At the ML-r2SCAN level, Mn5CuSi4AgPt8 in P321 shows a least unscreened plasma energy over polarisations of 2.46 eV.